## (010) Ti15IrCr24 surface (P1)
ML-r²SCAN results
surface formation energy: 2.36 J m⁻²

## tetragonal Zr3Te(100)/cubic YbHg(110) interface, coincidence cell 2
ML-r2SCAN+rVV10 results
remark: this method failed a lab check
ideal work of separation (W_sep): 2.04 J m⁻²

## Mg21Al2O24 (C2/m)
ML-r2SCAN, quasi-harmonic to first order results
r²SCAN orientation-averaged coefficient of linear thermal expansion at 300 K: 9.9 ×10⁻⁶ K⁻¹

## ML MoSSe (S side down) contacted by Rh(110)
ML-r2SCAN+rVV10 results
unrelaxed work of separation W_sep: 1.83 J m⁻²

## Ca16Pd7 (Fm-3m)
ML-r²SCAN results
modulus of rigidity (G): 13.8 GPa

## SbGeCu4 (F-43m)
ML-r²SCAN results
modulus of rigidity (G): 29.0 GPa

## SrLuScIn6Pd5 (P1), (010) surface
ML-r²SCAN results
sulfur adsorption energy calculated with the r²SCAN functional: -2.13 eV

## ZnSBr2 (P2)
ML-r²SCAN results
ion-clamped dielectric constant (r²SCAN): 3.62